Values estimated by a neural network for possibly hypothetical materials (not calculations):

When intermetallic RbKMg₂Bi₂ in P4mm, tetragonal is calculated with ML-HSEsol, the εs is 13.

When glassy Al₇₂N₂₈ (2.482 g/cc) is calculated with ML-r2SCAN+rVV10 (remark: a learned potential made the glass), the Young's modulus E is 160 GPa.

When intermetallic ScMg₃Zr₂ in C2/m, monoclinic is calculated with ML-r²SCAN, the predicted bandgap is 0.0 eV.

We ran ML-r²SCAN on Mg₁₆Sn₇H₂O₃₁ in Pnma, orthorhombic and found that its mean linear CTE at room temperature is 8 ppm/K.

We ran ML-r²SCAN on AgCd₂InS₄ (silver cadmium indium sulfide) in Cm, monoclinic (for T = 300 K) and found that its lattice contribution to thermal conductivity in the isotopically pure limit is 1.1 W/(m K).

We ran ML-r2SCAN+rVV10 on the (1 0 1) facet of MgHgCd₂Se₄ (magnesium mercury cadmium selenide) in I-42m, tetragonal and found that its surface energy is 0.5 J m⁻².

We ran ML-r2SCAN+U on ZrV₂O₆ (zirconium vanadium oxide) in Pbca, orthorhombic (for T = 300 K) and found that its lattice contribution to thermal conductivity in the isotopically pure limit is 5 W/(m K).

We ran ML-r²SCAN on Be₆Mo₅W₃N₁₆ (beryllium molybdenum tungsten nitride) in P-1, triclinic and found that its predicted bandgap is 0.7 eV.

When BaPbO2(TaN2) in Cm is calculated with ML-PBE0, the εs is 43.

We ran ML-r²SCAN on RbPr2InP2O10 in P-62m (temperature: 300) and found that its κL (avg., isotopically pure, 300 K, r2SCAN-BTE) is 2.1 W/(m K).

We ran ML-HSE06 on a learned potential's paths on Zn migration by the vacancy mechanism in Zn4S3Se in P-43m (charge: 2, path: the easiest) and found that its migration barrier Em is 1.1 eV.

We ran an ML model of a learned potential on amorphous Si12S88 and found that its ρ is 1.9 g cm⁻³.

We ran ML-r2SCAN+rVV10 with HSE06 band edges on GaP(110)/Sr₄As₂O(001) and found that its valence band offset of GaP with respect to Sr₄As₂O is -0.4 eV.

When LaGa₂(0001)/SiC₂N₄(100) is calculated with ML-r2SCAN+rVV10 with HSE06 band edges (remark: this method failed a lab check), the electron injection barrier is 2.1 eV.

We ran an ML model of a dielectric-dependent hybrid + SOC on a La₀.₅Y₀.₅Al₀.₂₅Ga₀.₇₅O₃/BaZrO₃ heterostructure, coherently strained to (001)-oriented SrZr₀.₅Hf₀.₅O₃ (remark: this method failed a lab check) and found that its valence band offset of La₀.₅Y₀.₅Al₀.₂₅Ga₀.₇₅O₃ with respect to BaZrO₃ is 0.4 eV.

When an O interstitial (Oᵢ) in Ga₄GeO₈ in C2/m, monoclinic is calculated with ML-HSE (remark: further charges may be stable), the (+/0) CTL above the VBM is 1.6 eV.

When the Hf₃Pd/a-SiO₂ interface is calculated with ML-r²SCAN (remark: a learned potential made the glass), the rigid work of separation is 2.8 J m⁻².

When a Sb(0001) coating on Ta₂O₅(111) (B-type pentoxide structure) is calculated with ML-r2SCAN+rVV10 with HSE06 band edges, the electron injection barrier is 1.3 eV.

We ran ML-r2SCAN+rVV10 on LiPuBeBr₈ (lithium plutonium beryllium bromide) in C2, monoclinic and found that its modulus of elasticity in shear is 6 GPa.

When the (0 0 1) facet of YZr₆SnRuAu₃C₅ in C2/m, monoclinic is calculated with ML-r²SCAN, the surface energy is 1.0 J m⁻².

When the (111) surface of TiNb3O in P4/nmm is calculated with ML-r²SCAN, the workfunction is 3.8 eV.

When Sc₄Ga₂Ag₂Te₉S in P3, trigonal is calculated with ML-HSE06 with spin-orbit coupling where it matters, averaged at 300 K, over all directions, the avg. mh* at the HSE06 level is 0.5 m_0.

We ran an ML model of the study of a defect (r2SCAN, against HSE06's band edges) on Mg in an interstitial position (Mgᵢ) in AgPS in Pnma, orthorhombic (remark: further charges may be stable) and found that its energy of formation of the defect with the Fermi energy at the gap centre, in the growth limit that favours it is 3.0 eV.

We ran ML-r²SCAN on the (1 3 1) facet of Pd₆ZnAs₂ (palladium zinc arsenide) in C2/m, monoclinic and found that its workfunction is 4.8 eV.

We ran ML-r2SCAN with HSE06 band edges on La on Ca's site in Ca4Ta2O9 in P21/c (in the growth that favours it most) (remark: further charges may be stable) and found that its defect formation energy with EF halfway between the VBM and CBM is -1.5 eV.

When I-42m Ag2ZnSnS4(001) on Fm-3m Rb2Se(111) is calculated with ML-r2SCAN+rVV10 (remark: this method failed a lab check), the work of separation is 0.6 J m⁻².

We ran ML-r²SCAN on SrSi₂Ga₂ in I4/mmm, tetragonal and found that its K0 is 65 GPa.

When a F interstitial (Fᵢ) in V(SO₄)F₃ in Pbcn, orthorhombic is calculated with ML-DD-RSH-CAM (remark: further charges may be stable), the (+/0) CTL above the VBM is 2.9 eV.

We ran ML-r²SCAN on intermetallic Ta₈Ti₈MnNb₇ in C2, monoclinic and found that its Drude plasma frequency is 3.3 eV.

When CaO(100)/AlN(11-20) is calculated with ML-r2SCAN+rVV10 with HSE06 band edges, the valence band offset of CaO with respect to AlN is -1.1 eV.

We ran ML-RPBE on the (1 1 0) facet of intermetallic TaIr in Immm, orthorhombic and found that its CO adsorption energy (RPBE) is -1.8 eV.

We ran ML-r²SCAN on the (0 0 1) facet of intermetallic Pt₃Al₃In₂ in P-1, triclinic and found that its workfunction is 4.3 eV.